crystal	symmetry	theory	remark	result
Ca2PtRuSn4	P321	ML-r2SCAN	-	elastic stiffness C33 118 GPa
cobalt(0001) coating on dimolybdenum carbide (101)	-	ML-r2SCAN+rVV10	this method failed a lab check	Wad (capped at 2γ_metal) 3.99 J/m²
Pnma palladium monosilicide (101)/Pnma lanthanum gallate (100) Schottky contact	-	ML-r2SCAN+rVV10 with HSE06 band edges	this method failed a lab check	p-type Schottky barrier height 3.64 eV
tetragonal Co2CaN2	#140	ML-r2SCAN	-	ωp,min 0.94 eV
trigonal LaZr3Si9Ni4B	#164	ML-r2SCAN	-	magnetization 0.016 T
rhombohedral PtBiSc2	#166	ML-r2SCAN+rVV10	-	Debye temperature (ΘD) 233 K
Al3O4(OH)	C2	ML-r2SCAN+U	-	transverse contraction ratio 0.230
CaNiSn	P4/nmm	ML-r2SCAN	-	smallest principal Drude plasma energy ħω_p 3.15 eV